Compound & Space group & System & Method & Remark & Defect formation energy at the valence band maximum (q = +1) [eV] \\
\hline
Mg3 O8 V2 & #166 & samarium at the magnesium position, in the growth limit that most favours this defect & ML-r2SCAN with HSE06 band edges & further charges may be stable & -1.66 \\
YAlSb$_{2}$ & P$\bar{4}$m2 & point defect Sb$_\text{Al}$, in the growth that favours it most & ML-r2SCAN+rVV10 with HSE06 band edges & further charges may be stable & 0.77 \\
Ag2ZnSiSe4 & I-4 & F on Se's site, in the growth that favours it most & ML-r2SCAN with HSE06 band edges & further charges may be stable & 0.49 \\
MgSiSbP & Cc & vanadium on the Mg site, in the growth that favours it most & ML-r2SCAN with HSE06 band edges & further charges may be stable & 1.03 \\
InAl$_{2}$As$_{3}$ & Cc & point defect H$_\text{i}$, in the growth that favours it most & ML-r2SCAN+rVV10 with HSE06 band edges & further charges may be stable & 1.13 \\
Cs$_{5}$BiMo$_{4}$O$_{16}$ & C2/c & point defect B$_\text{O}$, in the growth that favours it most & ML-r2SCAN with HSE06 band edges & further charges may be stable & 1.77 \\
calcium imide & Pnma & point defect Vac$_\text{Ca}$, in the growth that favours it most & ML-r2SCAN with HSE06 band edges & further charges may be stable & 3.12 \\
CaZr$_{2}$TeO$_{8}$ & Cmmm & point defect F$_\text{O}$, in the growth that favours it most & ML-r2SCAN with HSE06 band edges & further charges may be stable & -1.78 \\